# Surrogate-model predictions for real and hypothetical materials (not calculations)

According to ML-r²SCAN+rVV10, the tin dioxide (100) (rutile type)/copper (001) interface has a separation between the metal and substrate slabs of 1.44 angstrom.
At the ML-r²SCAN+rVV10 level, the nickel disilicide (110) (fluorite type)/chromium (110) interface shows a separation between the metal and substrate slabs of 2.04 angstrom.